None of the values below was calculated or measured; each is a machine-learned estimate of what the named method would yield. Some random noise has been added.

Using ML-HSE06, we find that the defect-pair binding energy (all species neutral, positive for attraction) for the first-neighbour pair formed by an interstitial Co atom and the Zn_La substitutional defect in LaAlO3 is 5.6 eV.
Question: For the CuPd(110)-on-tetragonal zirconia-type HfO2(101) interface carrying O at a dose of 5.6e14 cm^-2 (remark: this method failed a lab check: a work of adhesion's change between two substrates), what is the work of separation in ML-r2SCAN+rVV10? Answer: about 1.4 J/m2.
With ML-r2SCAN, the segregation energy (best interface site versus semiconductor bulk, negative values favour pile-up) for Al on the Ge sublattice at the buried interface of LaPb3-covered Ge(001) (remark: an idealized interface) is -0.74 eV.
For the interfacial work of separation for α-cristobalite-type SiO2(111) coated with Rh(111), with Mn at 12.4 atoms per nm² at the boundary (remark: not checked against measurements), the ML-r2SCAN value is 1.1 J/m².
We report the ML-r2SCAN film-substrate work of separation (including relaxation, with the impurity remaining on the surface where it is more stable) for the Mo(110)-on-TaN-ended Ta2N(10-11) (ε-Fe2N structure) interface carrying 3.5e14 Cl atoms per square centimetre (remark: not checked against measurements) as 1.0 J/m2.
The ML-HSE06 data give the neutral-state binding energy for a pair of adjacent defects in rutile GeO2 comprising C at a site normally held by Ge and substitutional Bi on the Ge site as 1.2 eV.
For the Nb_Sn substitutional defect in the first coordination shell of the O monovacancy in SnO (P4/nmm), the neutral binding energy (referenced to the two isolated neutral defects, positive if pairing is favoured) at the ML-HSE06 level of theory is -0.2 eV.
Evaluating the interfacial dopant segregation energy for a single Bi atom replacing Ge at the interface between Ni3Ge and Ge(111) (remark: an idealized interface) with ML-r2SCAN gives -1.4 eV.
Using ML-HSE06, we find that the pair binding energy (neutral charge states, negative if unbound) for a complex of the Ru_Si substitutional defect and Sn substituting for Si at nearest-neighbour separation in Si is about 0.1 eV.
The ML-r2SCAN prediction for the segregation energy (best interface site versus semiconductor bulk, negative values favour pile-up) of the amorphous Nb0.9Ti0.1O2.45/SiGe(001) heterointerface hosting P on the Si sublattice (remark: an idealized interface; a learned potential made the glass) is about -0.5 eV.
For a system consisting of the AgMg(110)/rhombohedral MoB2-type MoB2(10-14) interface with O at an areal density of 8.6 nm^-2 (remark: not checked against measurements), the ML-r2SCAN interfacial work of separation (both surfaces relaxed, impurity retained by the one that binds it more strongly) is 2.02 J/m2.
The ML-HSE06 functional places the complex binding energy (sum of the two neutral formation energies minus that of the neutral pair) for In on the Ge sublattice and the Ni interstitial on neighbouring sites in germanium at 1.4 eV.
If ML-HSE06 is used for a complex of one Ni atom in an interstitial position and an interstitial Co atom at nearest-neighbour separation in CaF2 (Fm-3m), the resulting binding energy (separated minus paired, all defects neutral) is 0.4 eV.
With the ML-r2SCAN functional, the segregation energy (dopant energy at the best interface site minus that inside the semiconductor) for an interface between alpha-FeSi2 and Si(001) containing P on the Si sublattice (remark: an idealized interface) works out to -0.6 eV.
The ML-HSE06 number for the interstitial binding energy (relative to the existing neutral cluster and a distant neutral interstitial, positive if bound) of germanium containing Ta at an interstitial site attached to the In2V cluster is 2.2 eV.
